Surrogate-model predictions

ML-predicted r2SCAN+rVV10 predicts that the orthorhombic Ca₃VN₃(001)/monoclinic HgCdO₂(111̄) interface has a work of separation of 2.6 J/m². ML-predicted r2SCAN+rVV10 predicts that the tetragonal TiGa₃(101)/orthorhombic Cu₃Sn(100) interface has a work of separation of 2.48 J/m². ML-predicted r2SCAN+rVV10 predicts that the hcp Er(0001)/hexagonal PbI₂(0001) [4H polytype] interface (remark: this method failed a lab check: work of separation) has a work of separation of 1.43 J/m². ML-predicted r2SCAN+rVV10 predicts that the cubic TmMg(100)/pyrochlore Gd₂Ti₂O₇(100) interface (remark: this method failed a lab check: work of separation) has a work of separation of 2.53 J/m². ML-predicted r2SCAN+rVV10 predicts that the B2 NdCd(111)/hexagonal YCu₅(112̄1) interface has a work of separation of 2.43 J/m². ML-predicted r2SCAN+rVV10 gives Fm-3m Co2MnSi(211) on P63/mmc TaS2(0001) a work of separation of 1.61 J/m². ML-predicted r2SCAN+rVV10 predicts that the cubic Mo₃Si(100)/monoclinic Pd₇Se₂(001) interface has a work of separation of 4.05 J/m². ML-predicted r2SCAN+rVV10 gives TeO₂(101) (paratellurite structure) with a Ru(0001) overlayer (remark: this method failed a lab check: a work of adhesion's change between two substrates) a work of separation of 1.39 J/m². ML-predicted r2SCAN+rVV10 predicts that PtSi(011) (MnP structure) with a RuAl(110) overlayer (remark: this method has passed no lab check, and failed one on pairs that react) has a work of separation of 3.14 J/m². ML-predicted r2SCAN+rVV10 gives YF₃(111) (β-YF3 structure) with a Rh(111) overlayer (remark: this method failed a lab check: a work of adhesion's change between two substrates) a work of separation of 0.68 J/m². ML-predicted r2SCAN+rVV10 predicts that the cubic ScAl₃(100)/cubic TmAu(100) interface has a work of separation of 2.64 J/m². ML-predicted r2SCAN+rVV10 predicts that the rhombohedral Zr₃O(112̄3)/hexagonal GaN(101̄0) interface (remark: this method failed a lab check: work of separation) has a work of separation of 2.92 J/m².